Surrogate-model predictions

ML-predicted HSE06 run on monoclinic HfO2 (P21/c), Co interstitial next to a Cr atom at an interstitial site finished: association energy for Co_i(+1) + Cr_i(0) → Co_i–Cr_i(+1) = 0.53 eV
ML-predicted HSE06 run on 4H-SiC (P63mc), one Cl atom in place of a host C atom with an interstitial Be atom as its nearest neighbour finished: E_B (neutral) = 1.28 eV
ML-estimated HSE06 run on wurtzite GaN, interstitial N next to interstitial Na finished: binding energy (positive if they attract) (Fermi level at mid-gap) = 0.04 eV
ML-predicted HSE06 run on corundum (Al2O3), Sn on the Al sublattice and substitutional Sn on the Al site on neighbouring sites finished: complex binding energy, Sn_Al(+1) + Sn_Al(+1) → Sn_Al–Sn_Al(+2) = -0.47 eV